Surrogate-model predictions

crystal	symmetry	system	theory	migration barrier [eV]
YAG	Ia-3d, cubic	Co(i) migration, garnet, 2+ charge state	ML-HSE06	0.67